Machine-learning estimates, not calculations

surrogate r²SCAN+rVV10 predicts that a tetragonal zirconium dihydride (101)/hexagonal tungsten carbide (10-11) stack has a work of separation of 3.31 J/m².
surrogate r²SCAN+rVV10 gives a cubic TiW(110) [bcc (110)]/cubic cadmium telluride (110) stack (remark: this method failed a lab check: work of separation) a work of separation of 2.01 J/m².
surrogate r²SCAN+rVV10 predicts that a hexagonal Zr5Si3(10-10)/orthorhombic chrome carbide (001) stack has a work of separation of 4.19 J/m².
surrogate r²SCAN+rVV10 gives a hexagonal AuSn(10-11)/trigonal Ni2In3(01-11) stack a work of separation of 2.25 J/m².
surrogate r²SCAN+rVV10 gives a rhombohedral HgIn(01-12)/monoclinic HZO(001) [ferroelectric hafnia (100)] stack (remark: this method failed a lab check: work of separation) a work of separation of 0.62 J/m².
surrogate r²SCAN+rVV10 gives R3m GeTe(11-20) on C2221 BaNb2O6(010) a work of separation of 0.56 J/m².
surrogate r²SCAN+rVV10 gives Pa-3 PdAs2(100) on Fm-3m MgO(100) (remark: this method failed a lab check: work of separation) a work of separation of 0.57 J/m².
surrogate r²SCAN+rVV10 predicts that P63/mmc Sr(10-11) on Pm-3m Mg3NF3(100) (remark: this method failed a lab check: work of separation) has a work of separation of 0.56 J/m².
surrogate r²SCAN+rVV10 gives an orthorhombic yttrium monosilicide (111)/hexagonal tungsten carbide (10-11) stack a work of separation of 2.97 J/m².
surrogate r²SCAN+rVV10 gives a rhombohedral bismuth(01-12)/NaCl-type lutetium nitride (100) stack (remark: this method failed a lab check: work of separation) a work of separation of 0.88 J/m².
surrogate r²SCAN+rVV10 predicts that a cubic niobium carbide (100)/rhombohedral barium titanate (11-20) stack (remark: this method failed a lab check: work of separation) has a work of separation of 0.96 J/m².
surrogate r²SCAN+rVV10 gives an orthorhombic SrCaSi(100)/trigonal SrMg2Bi2(10-11) stack a work of separation of 0.98 J/m².